Task: estimate the ML-r²SCAN+rVV10 result for CdCl2 (P-3m1).
Answer: vibrational free energy F_vib at T = 50 K 26.2 meV atom⁻¹

Q: What does ML-r2SCAN meta-GGA give for F4 K1 Sc1 (P2_1/m)?
A: The vibrational free energy F_vib at T = 50 K is 47.5 meV atom⁻¹.

Task: estimate the ML-r²SCAN+rVV10 result for Co1 S3 U1 (Pnma).
Answer: vibrational free energy F_vib at T = 50 K 36.6 meV atom⁻¹

Q: What does ML-r2SCAN meta-GGA give for F10 Sr3 Zr1 (P2_1/c)?
A: The vibrational free energy F_vib at T = 50 K is 46.5 meV atom⁻¹.

Task: estimate the ML-r2SCAN meta-GGA result for Ce2 N1 O4 Y1 (P4/mmm).
Answer: vibrational free energy F_vib at T = 50 K 52.9 meV atom⁻¹

Q: What does ML-r2SCAN meta-GGA give for F10 Mg3 Sr2 (C2/m)?
A: The vibrational free energy F_vib at T = 50 K is 52.1 meV atom⁻¹.

Q: What does ML-r2SCAN meta-GGA give for Nb1 P1 Pd5 (P4/mmm)?
A: The vibrational free energy F_vib at T = 50 K is 29.4 meV atom⁻¹.

Task: estimate the ML-r2SCAN meta-GGA result for Cu1 F4 Mg1 (I4/mcm).
Answer: vibrational free energy F_vib at T = 50 K 55.5 meV atom⁻¹

Q: What does ML-r2SCAN meta-GGA give for O6 Sb1 Y1 Zr1 (Cc)?
A: The vibrational free energy F_vib at T = 50 K is 68.2 meV atom⁻¹.

Task: estimate the ML-r2SCAN meta-GGA result for ordered Zn0.5Mg0.5S (Pna2_1).
Answer: vibrational free energy F_vib at T = 50 K 42.3 meV atom⁻¹

Q: What does ML-r2SCAN meta-GGA give for MnZn7 (I4/mmm)?
A: The vibrational free energy F_vib at T = 50 K is 24.8 meV atom⁻¹.

Q: What does ML-r²SCAN+rVV10 give for CuHPO3·2H2O (P2_1/c)?
A: The vibrational free energy F_vib at T = 50 K is 172.0 meV atom⁻¹.

Q: What does ML-r2SCAN meta-GGA give for Fe3 Ni1 (Pm-3m)?
A: The vibrational free energy F_vib at T = 50 K is 38.3 meV atom⁻¹.

Task: estimate the ML-r²SCAN+rVV10 result for Ba2MgAlGa2Se7 (P42/nnm).
Answer: vibrational free energy F_vib at T = 50 K 26.6 meV atom⁻¹

Task: estimate the ML-r²SCAN+U+rVV10 result for Cs3V2Br9 (P63/mmc).
Answer: vibrational free energy F_vib at T = 50 K 17.7 meV atom⁻¹

Task: estimate the ML-r²SCAN+rVV10 result for Ca1 Na1 Sb1 (P6_3/mcm).
Answer: vibrational free energy F_vib at T = 50 K 24.0 meV atom⁻¹